Estimates, from a fitted model

# ML-estimated room-temperature thermal conductivity [W/(m K)]; ML-estimated volume per atom [Å³/atom]; ML-estimated formation enthalpy per atom [eV/atom]; ML-estimated shear modulus [GPa]; ML-estimated highest zone-center phonon frequency [cm⁻¹]
Rb4Fe2S5: 1.60 29 -1.1 10.0 401
HfVP: 17.6 15.0 -1.1 114 423
SnP7Au3: 3.07 19.3 -0.13 45.7 442
Ca3AlSb3: 1.52 30 -0.9 24.6 304
Sr2CaAs2 (space group P-3m1, no. 164): 1.99 31 -1.3 21.4 190
Si6Be3SbAs13Zn3: 12.3 21 -0.24 50 527
indium(III) chloride (InCl3): 1.69 27 -1.4 7.8 309
Tb2CuIrO6 (space group P-1, no. 2): 3.62 12.0 -2.4 55 669
NdNb5O14: 1.48 12.5 -3.0 54 929
In10.8Si38Bi15.2: 3.36 25 0.06 30.1 436
Pt(NH3)2F2 (space group Imma, no. 74): 1.94 9.0 -0.75 13.3 2834
CdSnP0.57As1.43: 3.19 27 -0.16 25.5 327
BaMgSn2S6: 0.78 24 -1.2 21.5 388
InSbS3: 0.95 23 -0.50 18.4 331
Sn3P2O3: 4.55 19.2 -1.1 25.4 650
BaY2TeO7: 1.64 14.0 -3.0 73 780
AgV0.95Nb0.05O3: 0.98 13.3 -1.7 17.8 926
CsRb2Cl3: 1.05 36 -2.3 7.9 132
SrGa2SnSe6: 0.65 27 -1.0 17.7 278
Bi2Te1.68S1.32: 0.87 30 -0.24 19.2 207
BaMnSe2O6: 1.47 15.9 -1.8 21.0 824
Mn1.5Fe1.5Sn0.87Sb0.13: 5.3 14.6 -0.06 47.5 281
In2Ag3BiTe6: 0.416 29 -0.26 16.4 150
yttrium zirconate (Y2Zr2O7): 2.21 13.1 -3.8 92 781